Approximate values: calculated results with some random noise added.

Here the binding energy (positive if they attract) (between neutral defects) for the Si(N)-Al(Si) complex in β-silicon nitride (P6_3/m) is given by approximate HSE as about 3.1 eV.
Estimated top of the highest hop in which the guest moves for vacancy-assisted diffusion of substitutional B on Si sites in silicon carbide (F-43m, 3C, net charge 0, unpaired electrons: 1) (approximate r²SCAN): about 5.61 eV.
Next is a MgPSe3/bismuth tellurobromide van der Waals heterostructure, where approximate r²SCAN+rVV10 with HSE06 band edges puts the electron barrier from the lower sheet into the upper at about 2.11 eV.
In the case of substitutional Al on Si site 1 (2 Ti and 4 Si neighbors) in the film of the amorphous Ti0.50Si0.50/Si contact (sample 6), the shift of the electron barrier from approximate HSE06 + spin-orbit coupling is about 0.10 eV.
As for S_N at the Al0.25Ga0.75N/GaN(0001) interface (2.85 × 10¹⁴ atoms per square centimeter), the segregation energy (from the interior of Al0.25Ga0.75N) with approximate HSE comes out at -0.20 eV.
[approximate r²SCAN] The unrelaxed work of separation for amorphous hafnium oxide with a LaZn overlayer (remark: a learned potential made the glass) is 3.31 J/m².
Approximate r²SCAN+rVV10 predicts the work of separation for a film of zinc(0001) on TiO2-terminated barium titanate (001) (remark: this method failed a lab check: a work of adhesion's change between two substrates) to be about 0.89 J/m².
Using approximate HSE, we find that the top of the highest hop in which the guest moves for vacancy-assisted diffusion of substitutional Cl on Te sites in cadmium telluride (F-43m, zinc-blende, triply positive) (remark: The guest and the vacancy have formal charges of one sign, so they may repel, and be kept together only by the definition; The lowest form's or the saddle's largest moves, in the smaller cell and then in HSE06, add up to over 0.8 Å, so HSE06's value is less sure) is about 0.39 eV.
Approximate r²SCAN with HSE06 band edges hole barrier for a HfCo/InGaAs2(001) Schottky contact (remark: this method failed its lab check): 1.29 eV.
Using approximate r²SCAN with HSE06 band edges, we find that the hole barrier for an YRh5/gallium arsenide (110) Schottky contact (remark: this method failed its lab check) is 0.6 eV.
In this work, the binding energy (positive if they attract) (B_Si(-1) + v_Si(+2) → B_Si–v_Si(+1)) for the V(Si)-B(Si) complex in silicon-I at the approximate r²SCAN level is 0.68 eV.
